Values estimated by a neural network (not calculations).

With ML-r2SCAN meta-GGA, we obtain for hexagonal Y3Mg3Ir2In (P-62m) a σ_abs/V for a small spherical nanoparticle in water at λ = 700–1350 nm of 4.94 μm²/μm³. Calculations on Lu4MgIr5 (P4/mmm) with ML-r2SCAN meta-GGA yield a σ_abs/V for a small spherical nanoparticle in water at λ = 700–1350 nm of 4.02 μm²/μm³. Calculations on tetragonal Sc4MnAg3 (P4/mmm) with ML-r2SCAN meta-GGA yield a σ_abs/V for a small spherical nanoparticle in water at λ = 700–1350 nm of 9.4 μm²/μm³. Calculations on La2Zn3Al4Sn (P-4m2) with ML-r2SCAN meta-GGA yield a σ_abs/V for a small spherical nanoparticle in water at λ = 700–1350 nm of 4.04 μm²/μm³.